Machine-learning estimates, not calculations

{"compound": "Pm-3m LuPd(100) deposited on Im-3m K(110)", "method": "ML-estimated r2SCAN+rVV10", "work of separation [J/m²]": 0.99}
{"compound": "P21/m ZrSe3(001) on Fd-3m La2Hf2O7(110)", "method": "ML-estimated r2SCAN+rVV10", "work of separation [J/m²]": 0.36}
{"compound": "R-3 SbI3(01-12) on Cmm2 V2MoO8(010)", "method": "ML-estimated r2SCAN+rVV10", "work of separation [J/m²]": 0.36}
{"compound": "Fd-3m PrPt2(110) deposited on I4/m CsAgO(110)", "method": "ML-estimated r2SCAN+rVV10", "remark": "this method failed a lab check: work of separation", "work of separation [J/m²]": 1.23}
{"compound": "Fm-3m ScSe(100) on Pm-3m MgAu(111)", "method": "ML-estimated r2SCAN+rVV10", "work of separation [J/m²]": 1.24}
{"compound": "P63/mmc Zn(0001) deposited on P-6m2 WC(10-11)", "method": "ML-estimated r2SCAN+rVV10", "work of separation [J/m²]": 2.7}
{"compound": "Fm-3m SrTe(100) deposited on P-3m1 La2O3(0001)", "method": "ML-estimated r2SCAN+rVV10", "work of separation [J/m²]": 0.74}
{"compound": "Nb(110) coating on PbF2(110)", "method": "ML-estimated r2SCAN+rVV10", "remark": "this method failed a lab check: a work of adhesion's change between two substrates", "work of separation [J/m²]": 1.34}